Values estimated by a neural network for real and hypothetical materials (not simulated directly):

(SiO₂)₀.₆₆₂(Y₂O₃)₀.₂₇₄(TiO₂)₀.₀₆₄ glass by ML-HSE06 (remark: a learned potential made the glass) => estimated Eg including tail states 4.9 eV
Cu₂HgZn₂Ge₂Te₈ [P-4, No. 81], temperature: 300 by ML-r²SCAN => isotopically pure average lattice thermal conductivity at room temperature (r2SCAN, BTE) 2.7 W m-1 K-1
BaPr₃Sc₄Cu₆Pd₂ [P1, No. 1] by ML-r2SCAN+rVV10 => ΔHf -0.3 eV per atom
bcc Nb, Te in dilute solid solution by ML-r²SCAN => E_sol relative to the pure solute element -0.6 eV